* Cs2CaYbSb2 [P-4m2, no. 115]: ML-r2SCAN+rVV10 estimated bandgap energy 0.34 eV
* HfV2O5(02-21) surface [R-3m, no. 166], from the bulk band edges: ML-r2SCAN meta-GGA ionisation energy 4.63 eV